{"compound": "largely disordered OsRu on amorphous HfO2", "method": "ML-r2SCAN", "remark": "a learned potential made the glass", "unrelaxed work of adhesion [J m⁻²]": 1.93}
{"compound": "Y2Co2B2C", "space_group": "C2/m", "method": "ML-r2SCAN", "shear modulus [GPa]": 77}
{"compound": "Tl3U3NpS8", "space_group": "R-3m", "method": "ML-r2SCAN+rVV10", "predicted electronic band gap [eV]": 0.00}
{"compound": "(103)-oriented Nb14TiV surface", "space_group": "P4/mmm", "method": "ML-r2SCAN", "surface formation energy [J m⁻²]": 2.31}
{"compound": "Ir(111)/CaMoO4(112) (scheelite type)", "method": "ML-r2SCAN+rVV10", "remark": "this method failed a lab check", "work of separation [J m⁻²]": 0.81}
{"compound": "YNi2Al", "space_group": "Fm-3m", "method": "ML-r2SCAN", "K_0 [GPa]": 119}
{"compound": "Ge3MgPt13ScSn", "space_group": "Cm", "method": "ML-r2SCAN", "shear modulus [GPa]": 62}
{"compound": "monolayer ZrS2 contacted by ZrC(100)", "method": "ML-r2SCAN+rVV10 with HSE06 band edges", "remark": "this method failed a lab check", "electron Schottky barrier [eV]": 0.27}
{"compound": "amorphous Si0.5Zn0.5O1.71Be0.19 on GaN", "method": "ML-r2SCAN with hybrid band edges", "remark": "a learned potential made the glass; this method failed a lab check", "conduction-band offset ΔE_c (barrier for electrons) [eV]": 2.03}
{"compound": "tetragonal Cu2ZnGeS4(110) grown on monoclinic Ta2O5(100)", "method": "ML-r2SCAN+rVV10", "remark": "this method failed a lab check", "work of separation [J m⁻²]": 0.54}
{"compound": "Ba2GaLaS5", "space_group": "P-1", "method": "ML-r2SCAN+rVV10", "remark": "without LO-TO splitting", "top zone-centre optical mode [cm⁻¹]": 379}
{"compound": "Be4Sn5As4", "space_group": "F-43m", "system": "Sn migration by the interstitial mechanism, charge: 3, path: the easiest", "method": "ML-r2SCAN on a learned potential's paths", "migration barrier [eV]": 0.48}